Estimates, from a fitted model

- Ag2Pt3Ta2O12: ML-estimated elastic constant C44 ~ 46.1 gigapascals